Surrogate-model predictions

ML-estimated r2SCAN+rVV10 gives FeRh (110) deposited on WB (112) a work of interfacial separation of 4.44 J/m².
ML-estimated r2SCAN+rVV10 gives Pt (111) deposited on cubic HfO₂ (110) (remark: this method failed a lab check: work of separation) a work of interfacial separation of 1.66 J/m².